Calculated results with some random noise added

An As-on-Si substitution next to a P-on-Si substitution in 4H-CSi was studied in approximate HSE06 hybrid DFT, where its E_bind for neutral defects (> 0 is attractive) equals 0.22 eV. A Ga antisite on the Zn site next to a native O interstitial in GaInO4Zn (space group P2/m, monoclinic) (an ordered alloy) was studied in approximate HSE06 hybrid DFT, where its E_bind for (Ga_Zn–O_i)^+ from Ga_Zn^+ + O_i^0 (> 0 is attractive) equals -0.24 eV. Within approximate HSE06 hybrid DFT, C on O's site next to F on O's site in monoclinic HfO2 (space group P21/c) (remark: C_O–F_O(+7) has rearranged away from the named sites; C_O–F_O(+7) may not be converged; the host may rearrange around C_O(+6); C_O(+6) may not be converged) is found to have an E_bind for (C_O–F_O)^7+ from C_O^6+ + F_O^+ (> 0 is attractive) of -1.17 eV. Within approximate HSE06 hybrid DFT, a B-on-Al substitution next to a Hf-on-Al substitution in AlN is found to have an E_bind for (B_Al–Hf_Al)^- from B_Al^0 + Hf_Al^- (> 0 is attractive) of 0.46 eV.